Approximate values: calculated results with some random noise added.

The binding energy (energy cost of separating the pair) for n-type limit, EF = Ec obtained with approximate HSE for a H–H defect pair (H_i–H_i) in 4H-SiC (P63mc, No. 186) is -0.1 eV.
For the binding energy (energy cost of separating the pair) for n-type limit, EF = Ec of a Cd–vacancy defect pair (Cd_Ga–V_P) in cubic GaP (remark: v_P(-3) can rearrange into a lower defect; v_P can rearrange into a lower defect; a lower state of v_P(-3) may be missing), approximate HSE yields about 0.16 eV.
System: an Al–Ti defect pair (Al_Hf–Ti_Hf) in HfZrO4 (Pc, No. 7, chemically ordered alloy) (remark: Al_Hf–Ti_Hf(+1) can rearrange into a lower defect; Al_Hf–Ti_Hf can rearrange into a lower defect; the host may rearrange around Al_Hf–Ti_Hf(+1)); functional: approximate PBE0; binding energy (energy cost of separating the pair) for (Al_Hf-Ti_Hf)^{•} formed from Al_Hf^{×} + Ti_Hf^{•}: about 0.06 eV.
Within approximate r²SCAN, the binding energy (energy cost of separating the pair) for (F_O-Si_Hf)′ formed from F_O^{•} + Si_Hf′′ for a F–Si defect pair (F_O–Si_Hf) in monoclinic HfO2 (P21/c, No. 14) (remark: some electrons of Si_Hf(-2) may be the host's own) comes to 0.83 eV.
Applied to a Ge–N defect pair (Ge_Si–N_i) in diamond cubic Si (Fd-3m, No. 227), approximate r²SCAN gives the binding energy (energy cost of separating the pair) for (Ge_Si-N_i)^{×} formed from Ge_Si^{×} + N_i^{×} as about -0.34 eV.
Checked the approximate PBE0 binding energy (energy cost of separating the pair) for (F_O-Mg_Zn)^{•} formed from F_O^{•} + Mg_Zn^{×} for F on O's site next to Mg on Zn's site in InGaZnO4 (P2/m, an ordered alloy) and got -0.04 eV.
Density functional theory with approximate HSE puts the binding energy (energy cost of separating the pair) for n-type limit, EF = Ec for a B–Si defect pair (B_Ga–Si_Ga) in wurtzite GaN at about 0.00 eV.
Our approximate PBE0 estimate of the binding energy (energy cost of separating the pair) for (As_Si-S_O)^{•} formed from As_Si^{•} + S_O^{×} for an As–S defect pair (As_Si–S_O) in α-quartz SiO2 is 0.8 eV.
Property: binding energy (energy cost of separating the pair) for (Ge_Al-V_N)^{•} formed from Ge_Al^{•} + V_N^{×}; system: Ge on Al's site next to a vacancy of N in wurtzite AlN (P63mc); approximate PBE0 value: about 1.24 eV.
Going by approximate PBE0, the binding energy (energy cost of separating the pair) for (Ga_Al-N_O)^{•} formed from Ga_Al^{×} + N_O^{•} for a Ga–N defect pair (Ga_Al–N_O) in α-Al2O3 should be 0.22 eV.
The short answer is that the approximate HSE binding energy (energy cost of separating the pair) for (Al_Si-H_i)^{•} formed from Al_Si^{×} + H_i^{•} for Al on Si's site next to interstitial H in HfSiO4 (I41/amd) is 0.53 eV.
Property: binding energy (energy cost of separating the pair) for n-type limit, EF = Ec; system: La on Al's site next to Mg on Al's site in alpha-Al2O3 (R-3c); approximate HSE value: 0.2 eV.
Based on approximate HSE, the binding energy (energy cost of separating the pair) for Fermi level at the host's own trapped hole's level for Zr on Sc's site next to Zr on Sc's site in cubic Sc2O3 (Ia-3) is estimated at about -0.5 eV.
If approximate HSE is used for a S–S defect pair (S_N–S_N) in BN (F-43m, No. 216), the resulting binding energy (energy cost of separating the pair) for p-type limit, EF = Ev is about -0.62 eV.
For the binding energy (energy cost of separating the pair) for (Be_Ga-S_O)′ formed from Be_Ga′ + S_O^{×} of a Be–S defect pair (Be_Ga–S_O) in β-Ga2O3, approximate HSE yields about -0.1 eV.
In approximate r²SCAN, the binding energy (energy cost of separating the pair) for (N_Ge-N_Ge)^{×} formed from N_Ge^{×} + N_Ge^{×} associated with a N–N defect pair (N_Ge–N_Ge) in Ge-I is about 2.10 eV.
For a system consisting of a C–F defect pair (C_O–F_i) in baddeleyite (ZrO2) (remark: C_O–F_i(0) can rearrange into a lower defect; the host may rearrange around C_O–F_i(0); C_O–F_i can rearrange into a lower defect; F_i can rearrange into a lower defect), the approximate HSE binding energy (energy cost of separating the pair) for (C_O-F_i)^{×} formed from C_O^{•} + F_i′ is about 1.43 eV.
